Machine-learning estimates, not calculations

Within ML-estimated HSE06, substitutional Cd on the Ga site paired with the Hf-on-Ga substitution at nearest-neighbour distance in wurtzite GaN in P63mc is found to have a neutral-state association energy of 3.29 eV.
Within estimated HSE06, Mo replacing an Al atom paired with an extra, interstitial C atom in α-Al2O3 in R-3c is found to have a binding energy of the complex formed via Mo_Al(+1) + C_i(+4) → Mo_Al–C_i(+5) of -1.51 eV.